Machine-learning estimates, not calculations

ML-HSE06 gives Te on O's site next to interstitial Be in baddeleyite (ZrO2) (remark: shallow levels aren't counted) a transition level above valence band (+8/+6) of 0.42 eV.
ML-estimated HSE06 predicts that C on N's site next to Mg on Si's site in β-Si3N4 has a binding energy (positive if they attract) (C_N(+1) + Mg_Si(0) + h⁺ → C_N–Mg_Si(+2)) of 2.73 eV.
ML-predicted HSE06 predicts that a Cl_O substitution next to molybdenum at a gallium site in beta-Ga2O3 has a binding energy (positive if they attract) (Fermi level at the host's own trapped hole's level) of -1.36 eV.
estimated HSE06 predicts that a nearest-neighbor pair of interstitial Co and a vacant O site in zincite (ZnO) (remark: shallow levels aren't counted) has a transition level for +3/+2 relative to the VBM of 1.04 eV.
ML-HSE06 gives the La_Al-Si_Al pair in wurtzite AlN (remark: shallow levels aren't counted) a transition level above valence band (+2/+1) of 0.14 eV.
estimated r2SCAN gives the +1 state of diffusing W interstitials in θ-Al2O3 a long-range migration barrier of 0.87 eV.
surrogate r2SCAN gives In_int, q = +3 in CdTe [F-43m] (zinc-blende) a migration barrier of 1.04 eV.
estimated HSE06 predicts that the Cu_i-H_i pair in h-BN [P63/mmc] (remark: shallow levels aren't counted) has a thermodynamic +1/0 level above the valence band of 2.06 eV.
surrogate HSE06 gives one Sr atom in place of a host Hf atom immediately neighbouring Mn occupying one Hf site in HfZrO4 [Pc] (an ordered alloy) (remark: shallow levels aren't counted) a position of the -4/-5 level above the VBM of 5.13 eV.
ML-HSE06 gives the 1NN complex of H at an interstitial site with the Cl_i defect in tetragonal SnO a neutral binding energy of 1.16 eV.
estimated HSE06 gives Hf migration by the vacancy mechanism in BAs [F-43m] (zinc-blende, on B's site, paired with a vacancy of B, charge -2) a rate-limiting migration barrier of 3.87 eV.
ML-estimated HSE06 predicts that a complex of a K_Ce substitution and N on the O site in fluorite CeO2 has a pair binding energy at total charge +4 of 2.58 eV.